gallium cobalt oxide Ga3CoO6 (space group #7) / ML-r²SCAN / volume: 9.5 Å³ per atom
Ba3Al3Ga3Ge2Se14 (space group P4/nbm) / ML-r2SCAN+rVV10 / mean phonon frequency: 156 cm-1
BaPAs2O8 (space group #14), at T = 300 K / ML-r2SCAN+U / lattice thermal diffusivity: 0.5 mm²/s
BaSrVIn6Ir (space group #8) / ML-r²SCAN / estimated band gap with spin-orbit coupling: 0.0 eV